Estimates, from a fitted model

# ML-estimated characteristic Debye temperature [kelvin]; ML-estimated bulk modulus [GPa]; ML-estimated thermal conductivity κ [W/(m K)]; ML-estimated formation enthalpy [eV/atom]; ML-estimated highest phonon frequency [meV]
SmGa3.4Si0.6Co: 347 100 20.4 -0.54 40.8
BaYNiO4: 374 127 2.22 -2.7 79.7
Cr2As2Pd: 282 104 5.9 -0.34 36.7
GeBi4O7: 256 76 1.22 -1.4 89.7
Lu0.56Li0.44TiSi: 369 92 10.2 -0.64 49.4
ZrGe4: 393 104 18.0 -0.41 31.8
BaRh2Sb2: 209 62 13.5 -0.77 27.4
SiSnIr: 259 164 35.5 -0.41 37.4
Nb2Se2.96S0.04: 241 85 1.76 -1.0 42.0
SnTiAu2 [Fm-3m]: 163 127 12.6 -0.37 19.8
LaPt0.22Si1.78: 357 94 7.4 -0.8 50.2
CaCo1.8Ni0.2P2: 414 85 19.6 -0.9 48.3
Y10Pt0.23Cd3.77: 222 50 3.15 -0.28 20.6
Ta3Hg [Pm-3n]: 199 187 11.8 0.03 26.8
Tb3Tl3Ga8: 209 68 23.3 -0.45 25.7
CsBa2Zn2As6: 215 35.7 0.71 -0.74 30.5
GaYbPt: 197 110 20.2 -1.0 26.1
EuMn2Si2: 390 74 5.2 -0.53 48.4
LaPt3O: 241 171 22.7 -1.4 49.3
Cd1.45Fe1.04Co0.06Sn0.45O4 [Fd-3m]: 424 176 3.86 -1.6 83.4
NbFe6Ni6: 424 183 32.7 -0.12 38.3
TiGaRh: 335 165 7.7 -0.74 34.7
Ti(MnGe)6: 502 144 3.22 -0.26 43.2
SnFe3N: 365 162 8.0 -0.10 71.7
Yb2CoP8: 394 94 3.31 -0.75 57.6
Bi2MoW2S9: 213 41.5 2.80 -0.58 58.6
Sr2ZnAs2 [Ibam]: 269 47.8 1.55 -1.0 26.1
HgO0.03S0.97: 140 28.5 0.78 -0.26 45.1
Na3GaAs2: 255 30.0 1.67 -0.54 33.6
Nb0.49Hf0.51 [Im-3m]: 165 128 20.4 -0.07 22.9
Zr2Ni0.84Fe0.16: 224 109 6.3 -0.34 27.0
Nb2Fe2O7: 461 154 2.38 -2.4 101